Learned estimates of DFT results for materials that may not exist (not simulated directly).

With ML-r2SCAN, we obtain for niobium copper silicide (Nb2CuSi2) [C2/m] a formation energy of -0.52 eV/atom. Calculations on a (312) slab of intermetallic Sc2HfWOs4 [P4/mmm] with ML-r2SCAN yield a surface energy of 2.99 J/m2. With ML-r2SCAN, we obtain for aluminum silicon lanthanum oxynitride glass (Si/(Al+Si+La) = 0.38, La/(Al+Si+La) = 0.12, N/(N+O) = 0.39) (remark: a learned potential made the glass) a formation energy of -2.35 eV/atom. Calculations on Ti9SnTe13Se3 [P63/mmc] with ML-r2SCAN+rVV10 yield a formation energy of -0.84 eV/atom. Calculations on a (010) slab of barium platinum sulfide (Ba5Pt4S) [Immm] with ML-r2SCAN yield a surface energy of 0.37 J/m2. Calculations on NdDy [R3m] with ML-r2SCAN (remark: without LO-TO splitting) yield a highest zone-center phonon of 109 cm-1. With ML-r2SCAN with HSE06 band edges, we obtain for a nitrogen substitutional on oxygen (NO) in barium manganese platinum oxide (Ba3Mn2PtO9) [R-3m] (remark: further charges may be stable) a transition level above valence band (+1/0) of 0.84 eV. Calculations on zinc aluminum tin arsenide (ZnAl3SnAs5) [C222] (temperature: 300) with ML-r2SCAN yield a mean lattice thermal conductivity with one isotope of each element at 300 K by the Boltzmann equation in r2SCAN of 24.1 W/(m K). Calculations on La2Mn3IrSi4 [P3m1] with ML-r2SCAN yield a plasma frequency of 1.78 eV. Calculations on a strontium substitutional on rubidium (SrRb) in rubidium potassium sulfide (RbKS) [Pnma] with ML-r2SCAN+rVV10 with HSE06 band edges (remark: further charges may be stable) yield a transition level above valence band (+1/0) of 3.35 eV. Calculations on lithium molybdenum oxide (Li4MoO5) [P-1] (T/K = 300) with ML-r2SCAN yield an isotopically pure lattice thermal conductivity of 2.63 W/(m K). With ML-r2SCAN+rVV10 with HSE06 band edges, we obtain for a tetragonal TiAl3(001) contact to trigonal MgAl2C2(0001) (remark: this method failed a lab check) an electron barrier of 1.49 eV. Calculations on the hexagonal AlN(10-10)/cubic BaO(100) interface with ML-r2SCAN+rVV10 (remark: this method failed a lab check) yield a work of separation of 1.73 J/m². Calculations on a (001) slab of potassium plutonium lead selenide (K8Pu3Pb3Se15) [P2/m] with ML-r2SCAN yield a surface energy of 0.22 J/m2. Calculations on the monoclinic BiO2(11-1)/cubic C(100) interface with ML-r2SCAN+rVV10 (remark: this method failed a lab check) yield a work of separation of 2.73 J/m². With ML-r2SCAN, we obtain for Si solute in Ni at 500 K a free energy of segregation to grain boundaries of -0.41 eV. With ML-r2SCAN, we obtain for actinium tantalum oxide (AcTaO4) [C2/c] (remark: without LO-TO splitting) a highest zone-center phonon of 810 cm-1. With ML-r2SCAN, we obtain for the neutral molybdenum vacancy (VMo) in barium molybdenum arsenide (Ba2Mo3As3) [P-6m2] (molybdenum-rich environment) a formation energy of 2.42 eV. With ML-r2SCAN+rVV10, we obtain for CuHgSCl [Pmma] a hole mass of 1.87 m_e. With ML-r2SCAN+rVV10, we obtain for lutetium magnesium tin oxide (Lu2MgSnO6) [P21/c] a shear modulus of 89 GPa. With ML-r2SCAN, we obtain for yttrium rhodium oxide (YRhO3) [R3c] (remark: without LO-TO splitting) a highest zone-center phonon of 617 cm-1. With an ML model of a learned potential, we obtain for Ga0.9Mg0.1O1.45 glass a density of 4.16 g/cm³. Calculations on cubic HfO2(110) on a PbFCl-type LaSF(101) substrate, lattice match 4 with ML-r2SCAN+rVV10 with HSE06 band edges yield a valence offset (film less substrate) of -1.02 eV. Calculations on the (01-12) surface of Na2HgSiO4 [R3] with ML-r2SCAN+rVV10 yield an ionization potential of 5.33 eV. Calculations on intermetallic Hf9In2Sn [P4/mmm] with ML-r2SCAN yield a formation energy of -0.21 eV/atom. Calculations on intermetallic Ag2WCr3 [Cmmm] with ML-r2SCAN yield a shear modulus of 56 GPa. Calculations on the interface between TiSe and AlGaSb2(001) with ML-r2SCAN with HSE06 band edges (remark: this method failed a lab check) yield an electron barrier of 0.75 eV. Calculations on the interface between TiCu2Al and β-Ga2O3(100) with ML-r2SCAN with HSE06 band edges (remark: this method failed a lab check) yield an electron barrier of 0.10 eV. With ML-r2SCAN, we obtain for Rb3Ta12O31 [Pm] a formation energy of -3.02 eV/atom. With ML-r2SCAN, we obtain for a (10-11) slab of erbium gold germanide (ErAuGe) [P63mc] a surface energy of 1.31 J/m2. With ML-r2SCAN, we obtain for an isolated Pt solute atom in Zn [Fm-3m] a heat of solution from its element of -1.16 eV. Calculations on the a-Al0.8Zn0.2O1.4–Si interface with ML-r2SCAN with hybrid band edges (remark: a learned potential made the glass; this method failed a lab check) yield an electron barrier of 1.00 eV.